# Properties predicted by machine learning for possibly hypothetical materials (not calculations)

Q: What does ML-HSE give for F incorporated on the S sublattice in S8SiSn3 (#43) (remark: further charges may be stable)?
A: The ε(−1/0) − Ev is 2.02 eV.

Q: What does ML-r2SCAN with HSE06 band edges give for a Te interstitial in LaMnO6Te (#15) (remark: further charges may be stable)?
A: The ε(−1/0) − Ev is 2.38 eV.

Q: What does ML-DD-RSH-CAM give for an O vacancy in CCaO3 (#62) (remark: further charges may be stable)?
A: The ε(−1/0) − Ev is 8.19 eV.

Q: What does ML-HSE give for a Cd vacancy in Cd2S3SeZn2 (#5) (remark: further charges may be stable)?
A: The ε(−1/0) − Ev is 0.89 eV.

Q: What does ML-HSE give for a Se-on-As antisite defect in AsSb3ScSe9Y (#100) (remark: further charges may be stable)?
A: The ε(−1/0) − Ev is 0.48 eV.

Q: What does ML-PBE0 give for Sc incorporated on the Hf sublattice in hafnon (HfO4Si) (remark: further charges may be stable)?
A: The ε(−1/0) − Ev is 1.01 eV.

Task: estimate the ML-HSE result for C incorporated on the Se sublattice in CuGaSe3Zn (#8) (remark: further charges may be stable).
Answer: ε(−1/0) − Ev 0.12 eV

Q: What does ML-r2SCAN with HSE06 band edges give for C incorporated on the N sublattice in AlN (#186) (remark: further charges may be stable)?
A: The ε(−1/0) − Ev is 1.84 eV.

Task: estimate the ML-r2SCAN+rVV10 with HSE06 band edges result for Ca vacancy in CaY2Te4 (C2/m) (remark: further charges may be stable).
Answer: ε(−1/0) − Ev 0.17 eV

Task: estimate the ML-r2SCAN with HSE06 band edges result for Nb incorporated on the Hf sublattice in Hf2KNa3O6 (#193) (remark: further charges may be stable).
Answer: ε(−1/0) − Ev 5.06 eV

Task: estimate the ML-r2SCAN+rVV10 with HSE06 band edges result for Li incorporated on the Zn sublattice in AlCuTe4Zn2 (#121) (remark: further charges may be stable).
Answer: ε(−1/0) − Ev 0.05 eV

Q: What does ML-HSE give for N on S's site in K2Pr3CuIn2SeS6 (P3m1) (remark: further charges may be stable; 4f levels left out)?
A: The ε(−1/0) − Ev is 0.11 eV.

Q: What does ML-HSE give for Li on Sr's site in SrSnTeO6 (P312) (remark: further charges may be stable)?
A: The ε(−1/0) − Ev is 0.94 eV.

Q: What does ML-r2SCAN with HSE06 band edges give for C incorporated on the O sublattice in AuKO2 (#14) (remark: further charges may be stable)?
A: The ε(−1/0) − Ev is 2.38 eV.

Q: What does ML-HSE give for vanadium incorporated on the Ge sublattice in melilite-type Ba2Ge2MgO7 (remark: further charges may be stable)?
A: The ε(−1/0) − Ev is 4.69 eV.

Q: What does ML-DD-RSH-CAM give for vanadium incorporated on the Rh sublattice in Bi7O28RhSi8 (#1) (remark: further charges may be stable)?
A: The ε(−1/0) − Ev is 3.16 eV.

Task: estimate the ML-r2SCAN with HSE06 band edges result for Nd incorporated on the Y sublattice in Al3B4O12Y (#155) (remark: further charges may be stable; 4f levels left out).
Answer: ε(−1/0) − Ev 6.47 eV

Q: What does ML-HSE give for N incorporated on the S sublattice in BLi3S3 (#62) (remark: further charges may be stable)?
A: The ε(−1/0) − Ev is 1.62 eV.

Q: What does ML-HSE give for Cl on O's site in BaW4O8(PO4)2 (Cm) (remark: further charges may be stable)?
A: The ε(−1/0) − Ev is 1.74 eV.

Q: What does ML-DD-RSH-CAM give for Pt incorporated on the P sublattice in P4SiSnZn2 (#82) (remark: further charges may be stable)?
A: The ε(−1/0) − Ev is 1.13 eV.

Task: estimate the ML-r2SCAN with HSE06 band edges result for a Te-on-Zn antisite defect in CdHg2Te9Zn6 (#43) (remark: further charges may be stable).
Answer: ε(−1/0) − Ev 1.16 eV

Q: What does ML-r2SCAN with HSE06 band edges give for N on S's site in Tl2S3 (C2/c) (remark: further charges may be stable)?
A: The ε(−1/0) − Ev is 0.68 eV.

Task: estimate the ML-r2SCAN with HSE06 band edges result for Li incorporated on the Mg sublattice in MgO3Sn2 (#62) (remark: further charges may be stable).
Answer: ε(−1/0) − Ev 0.05 eV

Q: What does ML-DD-RSH-CAM give for F incorporated on the Se sublattice in GeSSe (#14) (remark: further charges may be stable)?
A: The ε(−1/0) − Ev is 1.83 eV.